Cu₆NbVTe₈ [P4̄2m], point defect Ti_Nb, defect formation energy minimized over growth conditions; ML-r²SCAN+rVV10 with HSE06 band edges (remark: further charges may be stable); formation energy at the VBM for charge state 0: 0.40 eV
CaFe2O4-type CaCo₂O₄, point defect Ni_Co, defect formation energy minimized over growth conditions; ML-r²SCAN with HSE06 band edges (remark: further charges may be stable); formation energy at the VBM for charge state 0: 0.52 eV
Ca₂CuZn₂As₃ [P6₃/mmc], point defect Ca_Zn, defect formation energy minimized over growth conditions; ML-r²SCAN with HSE06 band edges (remark: further charges may be stable); formation energy at the VBM for charge state 0: 1.11 eV
Zn₈Cd₄Te₉SeO₂ [Pc], point defect Teᵢ, defect formation energy minimized over growth conditions; ML-r²SCAN+rVV10 with HSE06 band edges (remark: further charges may be stable); formation energy at the VBM for charge state 0: 1.85 eV
CuSrGaSe3 [Cm], La on Sr's site, in the growth that favours it most; ML-r²SCAN with HSE06 band edges (remark: further charges may be stable); formation energy at the VBM for charge state 0: 1.19 eV
Ba₂CaAl₂P₄ [C2/m], point defect Er_Al, defect formation energy minimized over growth conditions; ML-r²SCAN+rVV10 with HSE06 band edges (remark: further charges may be stable); formation energy at the VBM for charge state 0: 0.97 eV
Hf₂N₂Se [P2₁], point defect Se_N, defect formation energy minimized over growth conditions; ML-r²SCAN with HSE06 band edges (remark: further charges may be stable); formation energy at the VBM for charge state 0: 3.36 eV
BiY₃O₆ [Cm], point defect O_Bi, defect formation energy minimized over growth conditions; ML-r²SCAN+rVV10 with HSE06 band edges (remark: further charges may be stable); formation energy at the VBM for charge state 0: 3.64 eV
CaSc₂S₄ [Pnma], point defect Br_S, defect formation energy minimized over growth conditions; ML-r²SCAN with HSE06 band edges (remark: further charges may be stable); formation energy at the VBM for charge state 0: 0.91 eV
AsNF2 [Cmc21], N vacancy, in the growth that favours it most; ML-r²SCAN+rVV10 with HSE06 band edges (remark: further charges may be stable); formation energy at the VBM for charge state 0: 1.95 eV
LaCdAsSe [Pmmn], point defect Cd_La, defect formation energy minimized over growth conditions; ML-r²SCAN+rVV10 with HSE06 band edges (remark: further charges may be stable); formation energy at the VBM for charge state 0: 1.52 eV
VRuAs [F-43m], Si on As's site, in the growth that favours it most; ML-r²SCAN with HSE06 band edges (remark: further charges may be stable); formation energy at the VBM for charge state 0: 1.55 eV
CsBF4 [Pnma], Se on F's site, in the growth that favours it most; ML-r²SCAN with HSE06 band edges (remark: further charges may be stable); formation energy at the VBM for charge state 0: 2.13 eV
Ag₂Al₂Po₃Te [C2], point defect Po_Al, defect formation energy minimized over growth conditions; ML-r²SCAN with HSE06 band edges (remark: further charges may be stable); formation energy at the VBM for charge state 0: 1.60 eV
sodium lutetium double tungstate [I4̄], point defect Lu_W, defect formation energy minimized over growth conditions; ML-r²SCAN with HSE06 band edges (remark: further charges may be stable); formation energy at the VBM for charge state 0: 4.94 eV
monteponite (cadmium(II) oxide), point defect Zn_Cd, defect formation energy minimized over growth conditions; ML-r²SCAN with HSE06 band edges (remark: further charges may be stable); formation energy at the VBM for charge state 0: 0.33 eV
La2Si2O7 [P21/m], Sm on La's site, in the growth that favours it most; ML-r²SCAN with HSE06 band edges (remark: further charges may be stable); formation energy at the VBM for charge state 0: 0.22 eV
Al₈As₇P [F4̄3m], point defect Pᵢ, defect formation energy minimized over growth conditions; ML-r²SCAN with HSE06 band edges (remark: further charges may be stable); formation energy at the VBM for charge state 0: 3.44 eV
MgCd₄S₅ [I4̄], point defect Li_Cd, defect formation energy minimized over growth conditions; ML-r²SCAN+rVV10 with HSE06 band edges (remark: further charges may be stable); formation energy at the VBM for charge state 0: 1.26 eV
olivine-type Mg₂GeSe₄, point defect Zn_Mg, defect formation energy minimized over growth conditions; ML-r²SCAN with HSE06 band edges (remark: further charges may be stable); formation energy at the VBM for charge state 0: 0.23 eV
titanium(IV) sulfide [P3̄m1], point defect Nb_Ti, defect formation energy minimized over growth conditions; ML-r²SCAN+rVV10 with HSE06 band edges (remark: further charges may be stable); formation energy at the VBM for charge state 0: 0.51 eV
orthorhombic Ag₈GeS₆, point defect Ga_Ge, defect formation energy minimized over growth conditions; ML-r²SCAN with HSE06 band edges (remark: further charges may be stable); formation energy at the VBM for charge state 0: 0.91 eV
KNaS [Pnma], point defect Naᵢ, defect formation energy minimized over growth conditions; ML-r²SCAN+rVV10 with HSE06 band edges (remark: further charges may be stable); formation energy at the VBM for charge state 0: 2.05 eV
BaBe₅Zn₈AsP₂₁ [P4̄m2], point defect Be_As, defect formation energy minimized over growth conditions; ML-r²SCAN+rVV10 with HSE06 band edges (remark: further charges may be stable); formation energy at the VBM for charge state 0: 1.31 eV
K₂SiSe₃ [P1̄], point defect Se_Si, defect formation energy minimized over growth conditions; ML-r²SCAN+rVV10 with HSE06 band edges (remark: further charges may be stable); formation energy at the VBM for charge state 0: 0.98 eV
Ca₃Hf₂O₇ [Ccce], point defect Ca_Hf, defect formation energy minimized over growth conditions; ML-r²SCAN with HSE06 band edges (remark: further charges may be stable); formation energy at the VBM for charge state 0: 3.82 eV
SnSeS [P2₁/c], point defect Se_S, defect formation energy minimized over growth conditions; ML-r²SCAN+rVV10 with HSE06 band edges (remark: further charges may be stable); formation energy at the VBM for charge state 0: -0.04 eV
Ca₆Te₃P₂O₂₀ [R3m], point defect Pᵢ, defect formation energy minimized over growth conditions; ML-r²SCAN with HSE06 band edges (remark: further charges may be stable); formation energy at the VBM for charge state 0: 5.93 eV
Er₂HfS₅ [Pnma], point defect O_S, defect formation energy minimized over growth conditions; ML-r²SCAN with HSE06 band edges (remark: further charges may be stable); formation energy at the VBM for charge state 0: 0.91 eV
RuP3O9 [P-1], P on Ru's site, in the growth that favours it most; ML-r²SCAN with HSE06 band edges (remark: further charges may be stable); formation energy at the VBM for charge state 0: 2.24 eV
GaAl₂P₃ [Cc], point defect P_Al, defect formation energy minimized over growth conditions; ML-r²SCAN+rVV10 with HSE06 band edges (remark: further charges may be stable); formation energy at the VBM for charge state 0: 2.16 eV
CaAgP [P6₃/mmc], point defect Ca_Ag, defect formation energy minimized over growth conditions; ML-r²SCAN with HSE06 band edges (remark: further charges may be stable); formation energy at the VBM for charge state 0: 2.17 eV